These notes report only estimates from a machine-learned model of what the named methods would give, not calculations or measurements. Some random noise has been added.

The ML-estimated r2SCAN functional places the film-substrate work of separation (including relaxation, with the impurity remaining on the surface where it is more stable) for Au(111) on Ta-ended Ta2N(0001) (ε-Fe2N structure) with H impurities at 8.3e14 cm⁻² where the two meet (remark: not checked against measurements) at 2.08 J/m2.
With exchange and correlation described by ML-estimated r2SCAN, the segregation energy (final minus initial energy as the dopant leaves the semiconductor interior for the best interface site) for the O_i defect at the Si(001) face beneath a layer of amorphous Lu0.8Ti0.2O1.6 (remark: an idealized interface; a learned potential made the glass) is about -0.8 eV.
As for the Ag(001)/Al-ended Ti2AlN(0001) (211 MAX structure) interface with F impurities at 6.5e14 cm⁻² (remark: not checked against measurements), the work of separation (relaxed separated slabs minus the joined interface, per unit area, with the impurity on its preferred side) with ML-estimated r2SCAN comes out at 0.67 J/m2.
In the case of one Zr atom in an interstitial position at the Ge(111) face beneath a layer of Zr2Rh (remark: an idealized interface), the interfacial dopant segregation energy from ML-estimated r2SCAN is about -3.3 eV.
Question: For N at a site normally held by Si at the interface of V2B3 on Si(001) (remark: an idealized interface), what is the segregation energy (best interface site versus semiconductor bulk, negative values favour pile-up) in ML-estimated r2SCAN? Answer: -3.24 eV.
Checked the ML-estimated HSE06 pair binding energy (neutral charge states, negative if unbound) for a single Pt interstitial immediately neighbouring an interstitial Sc atom in hexagonal La2O3 and got 1.2 eV.
The defect-pair binding energy for the Li_i defect captured by the Sb monovacancy in zinc-blende GaSb (remark: all defects neutral), according to ML-estimated HSE06, is 1.02 eV.
Here the defect-pair binding energy (all species neutral, positive for attraction) for one S atom in place of a host N atom adjacent to an extra Ag atom between lattice sites in bulk hexagonal BN is given by ML-estimated HSE06 as 0.9 eV.
We consider an overlayer of Ta(110) on rock salt-type MgO(110) with an amount of F equivalent to 1/4 ML at the buried interface (remark: not checked against measurements), for which the ML-estimated r2SCAN relaxed separation work is about 1.3 J/m2.
For interstitial Zn at the interface that Si(001) forms with NbS (relaxed from COD 1539266) (remark: an idealized interface), ML-estimated r2SCAN gives the interface segregation energy (lowest-energy interface site minus semiconductor bulk site) as about -2.0 eV.
Within the ML-estimated HSE06 approximation, the binding energy (neutral pair relative to its separate neutral parts, positive if bound) for one Zn atom in an interstitial position directly beside substitutional Na on the Si site in SiGe takes the value about 4.0 eV.
For F at an interstitial site immediately neighbouring the Al-on-Ge substitution in SiGe, ordered as zinc blende (the real alloy is random), the pair binding strength (energy by which the neutral pair lies below its separate neutral constituents) at the ML-estimated HSE06 level of theory is 1.3 eV.
If you need the defect-pair binding energy (all species neutral, positive for attraction) for Zr occupying one Cd site paired with a single Sc interstitial at nearest-neighbour distance in CdTe, ML-estimated HSE06 gives about 0.7 eV.
Density functional theory with ML-estimated r2SCAN puts the segregation energy per atom (most stable interface position minus a position inside the semiconductor) for a single S interstitial where YCu2 meets SiGe(001) (remark: an idealized interface) at -5.6 eV.
For a system consisting of an interstitial Cl atom trapped at the Ca vacancy in CaF2, the ML-estimated HSE06 neutral binding energy (referenced to the two isolated neutral defects, positive if pairing is favoured) is 4.60 eV.
The interfacial segregation energy (energy at the preferred interface site, taking the semiconductor interior as zero) obtained with ML-estimated r2SCAN for the Sn-on-Ge substitution at the plane of contact between ZrSi (FeB type) and Ge(001) (remark: an idealized interface) is -0.3 eV.
Density functional theory with ML-estimated HSE06 puts the defect-pair binding energy (all species neutral, positive for attraction) for a complex of substitutional C on the Si site and the La-on-Si substitution at nearest-neighbour separation in SiGe (F-43m) at about 0.5 eV.
The ML-estimated HSE06 result for the pair stabilization energy (energy saved by combining two neutral defects into a neutral complex) of the nearest-neighbour pair of one B atom in an interstitial position and an interstitial Cr atom in SnO2 is -0.7 eV.
